These calculated values have been blurred a little, so none is exact

Al2O3 (C2/m), interstitially diffusing Fe with charge +3, θ-phase, unpaired electrons: 5 by approximate HSE06 -> diffusion barrier (along [0 1 0]) 0.38 eV
ferroelectric orthorhombic HfO2, N occupying one O site immediately neighbouring Sr occupying one Hf site by approximate HSE06 -> ε(0/-1) above the valence band maximum 1.96 eV